Machine-learning estimates for materials that may not exist.

Calculations on tetragonal intermetallic Co<sub>3</sub>Ir<sub>2</sub>In<sub>4</sub>Ni(110) (P4/mmm) with ML-RPBE yield a RPBE E<sub>ad</sub>(OH) of 0.15 eV.
Calculations on the (0001) surface of Sc12Si3Mo6N14 (P3m1) with an ML model of the study of adsorption in HSE06+D4 (starting from r2SCAN's structures) yield a ΔE<sub>ads</sub> of H (HSE06-D4) of -0.79 eV.
With ML-r²SCAN, we obtain for a (01-18)-oriented surface of rhombohedral Ni<sub>3</sub>(AsO<sub>4</sub>)<sub>2</sub> (nickel(II) arsenate) (R-3m) a r2SCAN-calculated nitrogen adsorption energy ΔE_N of 2.19 eV.
Calculations on tetragonal lanthanum gallium antimonide La<sub>8</sub>GaSb<sub>5</sub>(100) (I-4) with ML-RPBE yield a ΔE_O (RPBE) of -3.03 eV.
Calculations on tetragonal intermetallic NiCu<sub>2</sub>Al<sub>4</sub>(211) (I4/mmm) with ML-RPBE yield a ΔE_N (RPBE) of -0.42 eV.
Calculations on hexagonal Mn<sub>4</sub>Sb<sub>3</sub>Te(10-10) (P-6m2) with ML-r²SCAN yield a r2SCAN-calculated fluorine adsorption energy ΔE_F of -1.19 eV.
With an ML model of the study of adsorption in HSE06+D4 (starting from r2SCAN's structures), we obtain for the (211) surface of Hf4Ni2N (Fd-3m) a HSE06-D4 adsorption energy of OH of -2.74 eV.
Calculations on tetragonal intermetallic Tb<sub>2</sub>Co<sub>3</sub>Ni<sub>6</sub>Rh(110) (P4<sub>2</sub>/mnm) with an ML model of the study of adsorption in HSE06 (starting from r2SCAN+rVV10's structures) yield a HSE06-calculated oxygen adsorption energy ΔE_O of -1.47 eV.